Q: What does ML-r²SCAN+rVV10 give for 2L-NbRhS₄ (remark: this method failed a lab check)?
A: The work of adhesion (Wad) is 0.343 J/m².

Task: estimate the ML-r²SCAN+rVV10 result for 2L-YCl₂Se (remark: this method failed a lab check).
Answer: work of adhesion (Wad) 0.220 J/m²

Q: What does ML-r²SCAN+rVV10 give for 2L-ZnSeO₃(H₂O) (remark: this method failed a lab check)?
A: The work of adhesion (Wad) is 0.267 J/m².

Task: estimate the ML-r²SCAN+rVV10 result for 2L-AlNH₃F₃ (remark: this method failed a lab check).
Answer: work of adhesion (Wad) 0.575 J/m²